Rough figures, taken from calculations and perturbed at random

Formula, System, Theory, Remark, Transition level below conduction band (-1/-3) [eV]
baddeleyite-type HfO₂, La_{Hf}-Ba_{Hf} pair, approximate HSE06 hybrid DFT, the host may rearrange around Ba_Hf–La_Hf(-1), 4.01